Estimated by a model fitted to DFT

According to surrogate HSE06, carbon-site tellurium paired with silicon-site vanadium in 4H-SiC has a complex binding energy for Te$_{C}^{••}$ + vanadium$_{Si}$′ → (Te$_{C}$-vanadium$_{Si}$)$^{•}$ (energy released on pairing) of 2.02 eV.
According to estimated HSE06, the (Ga$_{Zn}$ + Cu$_{i}$) complex in zinc-blende ZnS [F$\bar{4}$3m] has a complex binding energy for E$_F$ = E$_v$ + E$_g$/2 (energy released on pairing) of -0.32 eV.